Approximate values from a learned model for real and hypothetical materials (not first-principles results)

ML-r2SCAN gives PdNdRbO₃ (C2/m) an effective hole mass of 3.07 m_e.